Values estimated by a neural network for possibly hypothetical materials.

Calculations on SrRb₂O₂ (Pbcn) with ML-r²SCAN (remark: without LO-TO splitting) yield an ω_max(Γ) of 434 cm-1.

Calculations on Mg₆HfSi₃B₇ (Immm) with ML-r²SCAN (remark: without LO-TO splitting) yield an ω_max(Γ) of 787 cm-1.

Calculations on AgAl₂Ge₂SbO₁₀ (R3) with ML-r²SCAN (remark: without LO-TO splitting) yield an ω_max(Γ) of 907 cm-1.

With ML-r²SCAN, we obtain for AlHSe (P4₂/mmc) (remark: without LO-TO splitting) an ω_max(Γ) of 1576 cm-1.

Calculations on Ac3(GaO3)S3 (P-1) with ML-r²SCAN (remark: without LO-TO splitting) yield an ω_max(Γ) of 552 cm-1.

With ML-HSE, we obtain for Ga₄C₃ (R3̄m) (remark: without LO-TO splitting) an ω_max(Γ) of 785 cm-1.

Calculations on AlCrLaO₆ (P2₁/c) with ML-r²SCAN (remark: without LO-TO splitting) yield an ω_max(Γ) of 975 cm-1.

Calculations on Hf₁₂Li₂O₂₅ (P1) with ML-HSE (remark: without LO-TO splitting) yield an ω_max(Γ) of 831 cm-1.

With ML-r²SCAN, we obtain for ordered In₀.₇₅Ga₀.₂₅AgS₂ (Amm2) (remark: without LO-TO splitting) an ω_max(Γ) of 359 cm-1.

With ML-r²SCAN, we obtain for ScCrAs (P-62m) (remark: without LO-TO splitting) an ω_max(Γ) of 287 cm-1.

With ML-r²SCAN, we obtain for Mn₈Li₃O₁₆ (Pm) (remark: without LO-TO splitting) an ω_max(Γ) of 731 cm-1.

With ML-r²SCAN, we obtain for Si₂MgO₄ (R3m) (remark: without LO-TO splitting) an ω_max(Γ) of 1061 cm-1.

With ML-r²SCAN, we obtain for potassium chlorate (R3m) (remark: without LO-TO splitting) an ω_max(Γ) of 968 cm-1.

Calculations on PuTl₂F₆ (Immm) with ML-r²SCAN+U (remark: without LO-TO splitting) yield an ω_max(Γ) of 458 cm-1.

Calculations on Dy2RuSi2 (C2/m) with ML-r²SCAN (remark: without LO-TO splitting) yield an ω_max(Γ) of 377 cm-1.

Calculations on CaIrO3 (P21/c) with ML-r²SCAN (remark: without LO-TO splitting) yield an ω_max(Γ) of 664 cm-1.

With ML-r²SCAN+U, we obtain for CaNi₂FeAs₃O₁₂ (Imma) (remark: without LO-TO splitting) an ω_max(Γ) of 923 cm-1.

With ML-HSE, we obtain for V2Te2O9 (Fdd2) (remark: without LO-TO splitting) an ω_max(Γ) of 1016 cm-1.

Calculations on ordered Mg₂Ge₀.₅Si₀.₅ (R3̄m) with ML-r²SCAN (remark: without LO-TO splitting) yield an ω_max(Γ) of 301 cm-1.

With ML-r²SCAN, we obtain for Pr₂CaO₄ (Fd3̄m) (remark: without LO-TO splitting) an ω_max(Γ) of 519 cm-1.

Calculations on Ba3ZnTiWO9 (P63mc) with ML-r²SCAN (remark: without LO-TO splitting) yield an ω_max(Γ) of 838 cm-1.

With ML-r²SCAN, we obtain for K2Na2Zr2S3O3 (C2/c) (remark: without LO-TO splitting) an ω_max(Γ) of 703 cm-1.

Calculations on HgCdSe2 (Cm) with ML-r²SCAN+rVV10 (remark: without LO-TO splitting) yield an ω_max(Γ) of 188 cm-1.

With ML-r²SCAN, we obtain for V₂Pd₃ (P4₂/mnm) (remark: without LO-TO splitting) an ω_max(Γ) of 256 cm-1.

Calculations on CuPd₂PO (P2₁/m) with ML-r²SCAN+rVV10 (remark: without LO-TO splitting) yield an ω_max(Γ) of 611 cm-1.

Calculations on PdCd₁₆Te₁₅ (I4̄3m) with ML-r²SCAN (remark: without LO-TO splitting) yield an ω_max(Γ) of 162 cm-1.

With ML-r²SCAN+rVV10, we obtain for HfSr₄S₆ (R3̄c) (remark: without LO-TO splitting) an ω_max(Γ) of 331 cm-1.

Calculations on Ca₃SrAsH₅ (Pnma) with ML-r²SCAN (remark: without LO-TO splitting) yield an ω_max(Γ) of 1138 cm-1.

Calculations on ordered Sr₃SbAs₀.₅P₀.₅ (P2₁/c) with ML-r²SCAN+rVV10 (remark: without LO-TO splitting) yield an ω_max(Γ) of 261 cm-1.

With ML-r²SCAN, we obtain for Nb₅Mn₅MgS₁₀ (C2/c) (remark: without LO-TO splitting) an ω_max(Γ) of 376 cm-1.

With ML-r²SCAN, we obtain for GaPtSi (R3̄m) (remark: without LO-TO splitting) an ω_max(Γ) of 292 cm-1.

With ML-r²SCAN+rVV10, we obtain for ordered Ba₀.₅Sr₁.₅InO₃Cl (Cc) (remark: without LO-TO splitting) an ω_max(Γ) of 632 cm-1.